Properties predicted by machine learning:

SrMoO$_{4}$(001) (I4$_{1}$/a)/NiTiO$_{3}$(0001) (R$\bar{3}$) junction; ML-r2SCAN+rVV10 with HSE06 band edges; valence-band offset (film minus the substrate) -1.59 eV